Surrogate-model predictions

Calculations on P4/mmm CoPt(101) on Pm-3m NdCd(111) with ML-estimated r2SCAN+rVV10 yield an interfacial work of separation of 3.4 J/m2.
Calculations on Au(001)/Ti-terminated Ti2SnC(0001) (211 MAX structure) with ML-estimated r2SCAN+rVV10 (remark: this method has passed no lab check, and failed one on pairs that react) yield an interfacial work of separation of 4.34 J/m2.
With ML-estimated r2SCAN+rVV10, we obtain for Ruddlesden-Popper Ba2ZrS4(001) on sillenite Bi12SiO20(100) an interfacial work of separation of 0.73 J/m2.
With ML-estimated r2SCAN+rVV10, we obtain for tetragonal Cu2CdSiTe4(110) on orthorhombic LaYO3(001) an interfacial work of separation of 0.94 J/m2.